Estimated by a model fitted to DFT

With estimated HSE06, we obtain for the (S_O + Zr_Hf) complex in orthorhombic HfO2 (hafnium dioxide) in Pca21, no. 29 (remark: shallow levels aren't counted) a (2+/4+) level relative to the valence band maximum of 1.42 eV.
Calculations on interstitial Cu next to interstitial H in 4H-SiC in P63mc with surrogate HSE06 yield a binding energy E_b for Cu_i^• + H_i′ -> (Cu_i-H_i)^× (energy cost of separating the pair) of 1.19 eV.